The following values are all machine-learning estimates of the named functional's results, rather than calculations or measurements. Some random noise has been added.

The ML-DFT-r2SCAN prediction for the impurity-modified work of separation of Sn(100) in contact with NbN(001) (rock salt type) across an interface containing a sheet density of 8.3e14 boron atoms per cm² (remark: not checked against measurements) is 1.09 J m-2.
The ML-DFT-HSE06 E_bind (isolated defects minus complex) for neutral pair from neutral constituents for the Cu–H complex (Cu_i–H_Ge) in zinc-blende SiGe (F-43m, ordered mixed crystal) is about 2.9 eV.
The ML-DFT-HSE06 complex binding energy for neutral pair from neutral constituents (positive means attraction) for interstitial Ta next to interstitial vanadium in zinc-blende SiGe (F-43m, an ordered alloy) is 0.7 eV.
ML-DFT-r2SCAN predicts the dopant segregation energy (positive if the dopant prefers the semiconductor interior to every interface site) for ruthenium at an interstitial site at the plane of contact between ZrGe2 and Ge(111) (remark: an idealized interface) to be about -3.14 eV.
The short answer is that the ML-DFT-HSE06 E<sub>bind</sub> (positive if bound) for neutral defects for the B–Nb complex (BIn–NbGa) in CuAu-I ordered In<sub>0.5</sub>Ga<sub>0.5</sub>As (ordered alloy phase) is 0.3 eV.
The entry for the RhSi/Ge(100) heterointerface hosting a single gallium atom replacing Ge (remark: an idealized interface) records the ML-DFT-r2SCAN energy of segregation (dopant at the optimal interface site minus dopant in the semiconductor) as -0.5 eV.
Turning to the Cu(001)-on-Mo2N(001) (anti-anatase type) interface carrying 4.4 atoms of carbon per square nanometre (remark: not checked against measurements), the ML-DFT-r2SCAN relaxed separation work amounts to about 1.6 J m-2.
In the case of an extra boron atom between lattice sites at the interface of Ru on Ge(111) (remark: an idealized interface), the interface segregation energy from ML-DFT-r2SCAN is about -3.89 eV.
With exchange and correlation described by ML-DFT-r2SCAN, the segregation energy (negative when the best interface site is more stable than a site inside the semiconductor) for the Mo_i defect in the interfacial region of ZrAs/Si(111) (remark: an idealized interface) is -0.8 eV.
The ML-DFT-r2SCAN data give the segregation energy per atom (most stable interface position minus a position inside the semiconductor) for antimony at a site normally held by Si placed at the Pb-on-Si(111) interface (remark: an idealized interface) as -1.3 eV.
Note on an interface holding carbon at a dose of 1.3e15 cm^-2 between Ag(111) and GeO2(101) (rutile structure) (remark: not checked against measurements): interfacial work of separation (both surfaces relaxed, impurity retained by the one that binds it more strongly) with ML-DFT-r2SCAN is 0.2 J m-2.
Using ML-DFT-r2SCAN, we find that the relaxed adhesion energy (work per area to split the interface, minimized over which surface keeps the impurity) for an overlayer of TiN(001) on MgO(110) (rock salt type) with fluorine at a dose of 5.4e14 cm^-2 at the buried interface (remark: not checked against measurements) is 1.1 J m-2.
For the pairing energy (neutral pair from neutral constituents, energy released on pairing) of the Hf_i–Vac_Ge complex in diamond-cubic germanium (Fd-3m), ML-DFT-HSE06 yields 2.9 eV.
With the ML-DFT-HSE06 functional, the pairing energy for neutral pair from neutral constituents (positive if bound) for Ba on Ga's site next to interstitial Sc in β-Ga2O3 (C2/m) works out to 4.16 eV.
Property: relaxed separation work (lower of the values for leaving the impurity on the film or on the substrate); system: Al-terminated Ti3AlC2(0001) (312 MAX type) covered first with zirconium at 0.44 monolayer coverage and then with Ir(111) (remark: not checked against measurements); ML-DFT-r2SCAN value: 2.4 J m-2.
The segregation energy (final minus initial energy as the dopant leaves the semiconductor interior for the best interface site) for one nitrogen atom in place of a host Si atom at the interface between TiN and Si(100) (remark: an idealized interface), according to ML-DFT-r2SCAN, is -2.6 eV.
The interstitial detachment energy (cost of moving the added interstitial far from the cluster, all species neutral) that ML-DFT-HSE06 assigns to the H_i defect bound to a dopant-vacancy complex of composition CV in diamond-cubic Ge (Fd-3m) is 3.3 eV.
